Estimates for ideal, clean interfaces

According to ML-r2SCAN+rVV10, Cu(111) on MgTiO3(10−14) (ilmenite structure) (remark: this method failed a lab check: a work of adhesion's change between two substrates) has an interface separation energy of 0.88 J m⁻². At the ML-r2SCAN+rVV10 level, Na(110) on Ti-ended Ti2SnC(0001) (211 MAX structure) (remark: this method has passed no lab check, and failed one on pairs that react) shows an interface separation energy of 1.3 J m⁻². At the ML-r2SCAN+rVV10 level, Cmcm CaPtO3(010) on I4/m CsAgO(110) shows a work of separation per unit area of 1.31 J m⁻². According to ML-r2SCAN+rVV10, TiAl(101) on YSi(010) (remark: this method has passed no lab check, and failed one on pairs that react) has an interface separation energy of 2.04 J m⁻².